Values estimated by a neural network for known or invented materials (not calculations)

[ML-r²SCAN with HSE06 band edges] orthorhombic HoCuS2 in Pnma, orthorhombic, copper-site nickel (Ni_Cu), in the growth regime where the defect forms most readily (remark: further charges may be stable): formation energy (EF = Eg/2) = 0.57 eV
[ML-r²SCAN with HSE06 band edges] tetragonal ordered ZnSn0.5Si0.5As2 in I-4, tetragonal, interstitial hydrogen atom (H_i), in the growth regime where the defect forms most readily (remark: further charges may be stable): formation energy (EF = Eg/2) = 1.79 eV
[ML-r²SCAN with HSE06 band edges] RaBi2B4O10 in P21/c, interstitial H, in the growth that favours it most (remark: further charges may be stable): formation energy (EF = Eg/2) = 0.77 eV
[ML-r²SCAN with HSE06 band edges] orthorhombic bismuth oxide (Bi2O3) in Pccn, orthorhombic, bismuth-site manganese (Mn_Bi), in the growth regime where the defect forms most readily (remark: further charges may be stable): formation energy (EF = Eg/2) = 1.37 eV
[ML-r²SCAN+rVV10 with HSE06 band edges] NaCl-type magnesium telluride, magnesium-site lithium (Li_Mg), in the growth regime where the defect forms most readily (remark: further charges may be stable): formation energy (EF = Eg/2) = -0.03 eV
[ML-r²SCAN+rVV10 with HSE06 band edges] monoclinic Ag2HgSnTe3S in Cm, monoclinic, silver vacancy (V_Ag), in the growth regime where the defect forms most readily (remark: further charges may be stable): formation energy (EF = Eg/2) = 0.32 eV
[ML-r²SCAN with HSE06 band edges] SiS2 in Pna21, S vacancy, in the growth that favours it most (remark: further charges may be stable): formation energy (EF = Eg/2) = 1.43 eV
[ML-r²SCAN with HSE06 band edges] TiO2 in Pbca, Nb on Ti's site, in the growth that favours it most (remark: further charges may be stable): formation energy (EF = Eg/2) = -0.70 eV
[ML-r²SCAN with HSE06 band edges] triclinic C30H38S12 in P-1, triclinic, sulfur vacancy (V_S), in the growth regime where the defect forms most readily (remark: further charges may be stable): formation energy (EF = Eg/2) = 0.26 eV
[ML-r²SCAN with HSE06 band edges] monoclinic AlRhZrO5 in Cc, monoclinic, aluminum-site lithium (Li_Al), in the growth regime where the defect forms most readily (remark: further charges may be stable): formation energy (EF = Eg/2) = 0.28 eV
[ML-r²SCAN with HSE06 band edges] orthorhombic lead zirconate, oxygen-site chlorine (Cl_O), in the growth regime where the defect forms most readily (remark: further charges may be stable): formation energy (EF = Eg/2) = 1.87 eV
[ML-r²SCAN with HSE06 band edges] cubic TlUO3 in Pm-3m, cubic, thallium vacancy (V_Tl), in the growth regime where the defect forms most readily (remark: further charges may be stable): formation energy (EF = Eg/2) = 0.09 eV
[ML-r²SCAN with HSE06 band edges] orthorhombic BeSn2O5 in Cmcm, orthorhombic, beryllium antisite on the tin site (Be_Sn), in the growth regime where the defect forms most readily (remark: further charges may be stable): formation energy (EF = Eg/2) = 2.81 eV
[ML-r²SCAN with HSE06 band edges] CaV2O6 in C2/m, interstitial V, in the growth that favours it most (remark: further charges may be stable): formation energy (EF = Eg/2) = 1.32 eV
[ML-r²SCAN+rVV10 with HSE06 band edges] orthorhombic ScInSe3 in Cmc21, orthorhombic, indium-site silver (Ag_In), in the growth regime where the defect forms most readily (remark: further charges may be stable): formation energy (EF = Eg/2) = 0.65 eV
[ML-r²SCAN with HSE06 band edges] orthorhombic CaGd2O4 in Pnma, orthorhombic, oxygen-site carbon (C_O), in the growth regime where the defect forms most readily (remark: further charges may be stable): formation energy (EF = Eg/2) = 3.13 eV